Properties predicted by machine learning for materials that may not exist.

[an ML model of a learned potential] amorphous Se53La47 oxide: density ρ = 4.8 g/cc
[ML-DFT-r2SCAN] Zr2VTc3 (R-3m), (10-11) surface plane: work function Φ = 3.1 eV
[ML-DFT-r2SCAN] Zr2Sc12Ti3Ge (Cm): plasma energy = 1.3 eV
[ML-HSE06 + spin-orbit coupling] In0.5Al0.3125Ga0.1875As/Al0.25Ga0.75Sb on InP(001) (remark: this method failed a lab check): VBO (first layer relative to the second layer) = -0.9 eV
[ML-r2SCAN on a learned potential's paths] Mg2ZnO3 (Cmc21), Zn interstitial migration, ion charge: 2, path: the easiest: migration energy ΔE_m = 0.6 eV
[ML-r2SCAN and HSE06] Ga3Co3Pd3F23 (R-3): ε_inf = 2.6
[ML-HSE06 + spin-orbit coupling] In0.6875Ga0.3125As0.5625P0.4375/ZnMgS (Zn fraction 0.1875) heterostructure grown on In0.375Al0.625As(001) (remark: this method failed a lab check): CBO (second layer relative to the first layer) = 0.9 eV
[ML-DFT-HSE06] La2Tl9Cd4Co15S30 (P2/m): estimated E_gap = 1.3 eV